At the ML-HSE06 level, monoclinic Rb4Sr3Ge4Te8Se3 (C2/m) shows a predicted bandgap energy of 1.8 eV.
At the ML-r²SCAN+rVV10 with HSE06 band edges level, a film of Ir(001) on GaN(10−10) shows an electron barrier height of 1.7 eV.